Estimates, from a fitted model

Columns: ML-estimated highest Γ-point phonon frequency [cm-1]; ML-estimated thermal conductivity [W/(m K)]; ML-estimated bulk modulus [GPa]
K0.06Rb0.94F = 189 1.52 27.7
KNb3CuO9 (P2_12_12_1) = 929 1.83 89
Ba3.98Sr0.02Ga2O7 = 686 1.62 81
Sr2CuO2F2 = 529 4.18 94
Al3Ag10PS12 = 536 0.339 54
Sr3AlHO4 = 1171 1.86 88
TmSrO3 = 652 3.10 120
CoH16C4Br4N2 = 3162 1.42 13.3
ErS3Fe = 364 1.71 76
MnAsSe3 = 292 3.41 32.6
K3EuC3O9 = 1469 2.68 42.9
AlCuSb2 = 273 30.7 64
ErAsSe = 225 2.51 88
Hg0.96Cd0.04Se = 168 1.00 54
AlCuAsS5 = 480 1.83 36.9
GdSiSb = 328 10.2 76
Cs2Se2 = 212 0.69 13.7
LiBr0.9Cl0.1 = 202 1.27 27.3
CsK3Cr2O8 = 949 1.47 27.2
Sr2VO4F = 916 2.20 71
Be0.9Zn0.1Al1.9917Cr0.0067Fe0.0016O4 = 922 17.8 237
Eu2SrCoO6 = 630 3.31 134
KAlS2 = 500 2.34 26.9
Ca3O23P8 = 1258 2.89 55
H5SeN = 3041 1.91 12.6
Ca5P4 = 358 2.51 55
Cs2NaY0.98Cr0.02Cl6 = 283 0.81 20.7
Re2Cr3C (P4132) = 554 6.4 309
K0.99Rb0.01NaTe = 172 1.34 18.7
Rb2Si0.8Ge0.2F6 = 745 1.32 21.4
Ca3Ta6Si4O26 (P-62m) = 1141 2.66 93
SrHf2(BO4)2 = 1263 2.90 122